Machine-learning estimates, not calculations

When interstitial Li next to interstitial N in monoclinic HfO2 (P21/c) is calculated with ML-predicted HSE06, the binding energy for E_F pinned at the conduction band's bottom is 0.75 eV.
We ran ML-predicted HSE06 on Co(Si) diffusing via V(Si), q = +1 in 4H-SiC and found that its rate-limiting migration barrier is 5.57 eV.